A fitted model's guesses for materials that may not exist

Task: estimate the ML-r2SCAN meta-GGA result for GaSe₃Y (space group P2₁/c).
Answer: effective hole mass 0.9 mₑ

Task: estimate the ML-r²SCAN+rVV10 result for amorphous Sb42As9Ta10S39 (remark: a learned potential made the glass).
Answer: Young's modulus E 29 GPa

Q: What does ML-r²SCAN+U+rVV10 give for MnGe2I6 (space group P-31m)?
A: The effective hole mass is 1.3 mₑ.

Q: What does ML-r²SCAN+rVV10 give for magnesium fluoride (101) (P4₂/mnm) on gallium antimonide (100) (F4̄3m) (remark: this method failed a lab check)?
A: The interfacial work of separation is 0.4 J m-2.

Q: What does ML-r2SCAN meta-GGA give for CrMn₂Ni₆Pa₃Pr₃ (space group P4/mmm) (remark: 4f levels left out)?
A: The estimated VBM–CBM gap is 0.0 eV.

Task: estimate the ML-r²SCAN+rVV10 result for vanadium (110)/zinc tungstate (010) (remark: this method failed a lab check).
Answer: interfacial work of separation 2.6 J m-2

Q: What does ML-r2SCAN meta-GGA give for Ag₂S₂SeSn (space group Cmc2₁)?
A: The effective hole mass is 1.2 mₑ.

Q: What does ML-r2SCAN meta-GGA give for Ga₆Li₃Os₆RhW (space group P4/mmm)?
A: The formation energy from the elements is -0.2 eV/atom.

Task: estimate the ML-r2SCAN meta-GGA result for Hf₃Mn₂S₈ (space group C2/m).
Answer: G 28 GPa

Q: What does ML-HSE06+SOC give for a GaAsSb (81.25% Sb)/Al₀.₁₈₇₅Ga₀.₈₁₂₅As₀.₆₂₅P₀.₃₇₅ heterostructure, coherently strained to (001)-oriented In₀.₀₆₂₅Al₀.₉₃₇₅Sb (remark: this method failed a lab check)?
A: The valence band offset E_v(GaAs₀.₁₈₇₅Sb₀.₈₁₂₅) − E_v(Al₀.₁₈₇₅Ga₀.₈₁₂₅As₀.₆₂₅P₀.₃₇₅) is 0.3 eV.

Q: What does ML-r2SCAN meta-GGA give for O₅SrTi₂ (space group Cmcm)?
A: The α_V/3 at room temperature is 9 ×10⁻⁶ K⁻¹.

Q: What does ML-r2SCAN meta-GGA give for a neutral vacancy on the oxygen sublattice in ClFeO₃Sr₂ (space group P4/nmm) (oxygen chemical potential at its upper limit)?
A: The defect formation enthalpy ΔH_f is 4.4 eV.

Q: What does ML-r²SCAN+rVV10 give for a (011̄1) slab of As₄C₁₆Hf₁₉ (space group P3̄m1)?
A: The E_vac − E_F is 4.1 eV.

Task: estimate the ML-r²SCAN with HSE06 band edges result for antimony on the lanthanum site in HfLaO₅Sb (space group P4̄) (remark: further charges may be stable).
Answer: (1+/0) charge transition level above the VBM 1.2 eV

Q: What does ML-HSE06+SOC give for In0.125Al0.875P/AlAs on GaP(001) (remark: this method failed a lab check)?
A: The valence band offset E_v(In₀.₁₂₅Al₀.₈₇₅P) − E_v(AlAs) is -0.6 eV.

Task: estimate the ML-r²SCAN+U result for Cs₂F₅Mn (space group P4/mmm) (remark: without LO-TO splitting).
Answer: highest optical phonon frequency at Γ 557 1/cm

Q: What does ML-r²SCAN+rVV10 give for Fm-3m LuS(100) on F-43m SiC(100) (remark: this method failed a lab check)?
A: The interfacial work of separation is 3.6 J m-2.

Task: estimate the ML-r2SCAN meta-GGA result for Ag₁₂Au₁₃Bi₂Nb₆W₃ (space group P4/nmm).
Answer: intrinsic resistivity at 300 K 22 micro-ohm cm

Q: What does ML-r2SCAN meta-GGA give for a dilute S impurity in face-centered cubic hafnium?
A: The ΔH_sol (elemental solute reference) is -0.5 eV.

Q: What does ML-r2SCAN meta-GGA give for one indium and one yttrium atom with their lattice sites swapped in In₄Pt₄Y (space group P6₃/mmc) (charge: 0)?
A: The antisite pair formation energy (nearby sites) is 1.3 eV.

Task: estimate the ML-r²SCAN+rVV10 with HSE06 band edges result for tungsten (110)/boron oxide (011̄1).
Answer: Schottky barrier height for electrons 3.4 eV

Q: What does ML-r²SCAN+U give for CsBaPbF5 (space group Cc)?
A: The bulk modulus B is 33 GPa.

Q: What does ML-r²SCAN+rVV10 give for amorphous Ti (mass density 3.639 g cm⁻³) (remark: a learned potential made the glass)?
A: The formation energy is 0.3 eV/atom.

Q: What does ML-r2SCAN meta-GGA give for CaCoY₂ (space group Cmcm)?
A: The estimated VBM–CBM gap is 0.0 eV.